crystal, space group, method, result
monoclinic K2Be(SeO4)2·2H2O, "P21/c, no. 14", ML-r²SCAN, electronic permittivity 2.41
triclinic Al2La5SrIO15, "P1, no. 1", ML-r²SCAN, electronic permittivity 4.10
hexagonal Rh2K3Cl9, "P63/mmc, no. 194", ML-HSE06, electronic permittivity 3.19
MgSi2B12, Aem2, ML-r2SCANh, electronic permittivity 8.1
triclinic Ga3RbF8, "P-1, no. 2", ML-r2SCAN and r2SCAN+rVV10, electronic permittivity 2.43
K8Cd8Si7GeO28, P-31m, ML-r²SCAN, electronic permittivity by r2SCAN 3.06
orthorhombic TaLu3O7, "Pnma, no. 62", "ML-HSE06, on the structure from r2SCAN", electronic permittivity 4.09
Bi2Sn2O7, Fd-3m, "ML-HSE06, on the structure from r2SCAN+rVV10", electronic permittivity in HSE06 5.13
orthorhombic lanthanum(III) phosphate, "Pnma, no. 62", ML-HSE06, electronic permittivity 3.15
Ag4Ta7SbF48, P1, ML-HSE06, electronic permittivity 2.25
monoclinic WZnYNaO6, "P21, no. 4", ML-HSE06, electronic permittivity 4.08
tetragonal VHfCa2O6, "I4/mmm, no. 139", ML-HSE06, electronic permittivity 4.54
tetragonal ZnCu2SiP4, "I-42m, no. 121", ML-r²SCAN, electronic permittivity 13.2
orthorhombic Li5Sb5C9N6, "Pnma, no. 62", ML-r²SCAN, electronic permittivity by r2SCAN 4.84
Rb2Zn2Si8O19, R3m, ML-r²SCAN, electronic permittivity 2.49
cubic NpFeRb2O6, "Fm-3m, no. 225", ML-r2SCAN+U and HSE06, electronic permittivity 5.26